Task: estimate the ML-r2SCAN+rVV10 result for an In (101) coating on LiCl (001) (remark: this method failed a lab check).
Answer: work of separation 0.25 J/m^2